MgS14Sn2Y6 (space group P3), 300 K by ML-r²SCAN → κL (isotopically pure) 1.13 W m⁻¹ K⁻¹